According to ML-r2SCAN+rVV10, ML phosphorene/Ti2CCl2 has a unrelaxed work of separation of 0.26 J/m².
At the ML-r2SCAN+rVV10 level, monolayer SnS2 on Sn(101) shows a unrelaxed work of separation of 0.53 J/m².
According to ML-r2SCAN+rVV10, monolayer WSSe (S side down) on Sb(0001) has a unrelaxed work of separation of 0.25 J/m².
At the ML-r2SCAN+rVV10 level, ML WSSe (Se side down)/rhodium (110) shows a unrelaxed work of separation of 1.41 J/m².
According to ML-r2SCAN+rVV10, ML gallium telluride/cobalt disilicide (111) has a unrelaxed work of separation of 0.33 J/m².
At the ML-r2SCAN+rVV10 level, ML MoSSe (Se side down)/iridium ditelluride shows a unrelaxed work of separation of 0.32 J/m².
According to ML-r2SCAN+rVV10, ML platinum diselenide/nickel monoaluminide (110) has a unrelaxed work of separation of 1.09 J/m².
According to ML-r2SCAN+rVV10, ML WSSe (S side down)/thallium (0001) has a unrelaxed work of separation of 0.45 J/m².